Estimated by a model fitted to DFT

Formula; Method; Remark; Ideal work of separation (W_sep) [J/m2]
tin(100) on top of sodium iodide (100); ML-estimated r²SCAN+rVV10; this method failed a lab check: work of separation; 0.3
I4/mmm VNi3(112) on I4/mcm Ni2B(101); ML-estimated r²SCAN+rVV10; -; 4.6
yttrium sesquicarbide (110) on top of V3S(110); ML-estimated r²SCAN+rVV10; -; 2.6
dicobalt silicide (001) on top of Hf3Ge2(110); ML-estimated r²SCAN+rVV10; -; 4.6
I-42d MgGeP2(100) on Cmc21 Bi2GeO5(100); ML-estimated r²SCAN+rVV10; -; 1.5
scandium monosilicide (001) on top of zinc cyanamide (110); ML-estimated r²SCAN+rVV10; this method failed a lab check: work of separation; 1.1
Fm-3m Pt(111) on Pm-3m MgPd(100); ML-estimated r²SCAN+rVV10; -; 3.7
Ti5Te4(100) on top of BaPd(111); ML-estimated r²SCAN+rVV10; -; 0.8
iron palladium (101) on top of sodium lutetium sulfide (0001); ML-estimated r²SCAN+rVV10; this method failed a lab check: work of separation; 0.6
NbAu2(10-10) on top of sodium iodide (110); ML-estimated r²SCAN+rVV10; this method failed a lab check: work of separation; 1.1
tungsten carbide (10-10) on top of LaZn(110); ML-estimated r²SCAN+rVV10; -; 3.4
tin selenide (100) [Pnma] on top of iron borate (0001); ML-estimated r²SCAN+rVV10; -; 0.7